## SrPtSe3 (R-3)
ML-r²SCAN results
Young's modulus: 39 GPa

## RbAl6Si2F27 (P63)
ML-r²SCAN shifted to the HSE06 gap results
ideal solar cell efficiency for a 0.5 μm thick absorber with direct absorption only: 0 %